# Approximate values from a learned model for materials that may not exist (not calculations)

V3Si2O7 (space group C2/m) / ML-r2SCAN+D4 / shear modulus: 72 GPa
Zr2RuO6 (space group P42/mnm) / ML-DFT-r2SCAN / shear modulus: 88 GPa